Fe2ZnSiTeS3 (No. 8), (11-1) facet, from the bulk band edges by ML-r2SCAN -> EA 4.59 eV
tellurium(VI) oxide (No. 11), (10-1) facet, from the bulk band edges by ML-r2SCAN+rVV10 -> EA 7.70 eV
Cs2LiRh(CN)6 (No. 14), (10-1) facet, from the bulk band edges by ML-r2SCAN -> EA 2.25 eV
CsBi3Ge2As6O24 (P-3), (0001) surface, from the bulk band edges by ML-HSE06 -> EA 1.71 eV
Rb2Lu4Cu4Se9 (No. 12), (11-2) facet, from the bulk band edges by ML-HSE06 -> EA 2.84 eV
κ-aluminium trifluoride, (310) facet, from the bulk band edges by ML-r2SCAN -> EA 3.49 eV
BaCo2Sn2O8 (No. 142), (116) facet, from the bulk band edges by ML-r2SCAN+U -> EA 4.26 eV
Zn3AsF3 (No. 159), (10-10) facet, from the bulk band edges by ML-r2SCAN -> EA 4.03 eV
trifluorophosphine oxide (No. 2), (001) facet, from the bulk band edges by ML-HSE06 -> EA 1.67 eV
Sr2InAlSe5 (Pm), (201) surface, from the bulk band edges by ML-HSE06 -> EA 3.65 eV
C2H7FeO8As (No. 14), (010) facet, from the bulk band edges by ML-r2SCAN+U+rVV10 -> EA 1.90 eV
Sr6CdSn(BO3)6 (No. 148), (0001) facet, from the bulk band edges by ML-r2SCAN -> EA 0.93 eV
palladium(IV) oxide (No. 164), (10-13) facet, from the bulk band edges by ML-r2SCAN -> EA 6.39 eV
Mg(NdF4)F (C2/c), (001) surface, from the bulk band edges by ML-r2SCAN+U (remark: 4f levels left out) -> EA 1.00 eV
Pb2CuPaS5 (No. 36), (110) facet, from the bulk band edges by ML-HSE06 -> EA 3.89 eV
Sr2ZnGe2OS6 (P-421m), (100) surface, from the bulk band edges by ML-r2SCAN -> EA 4.11 eV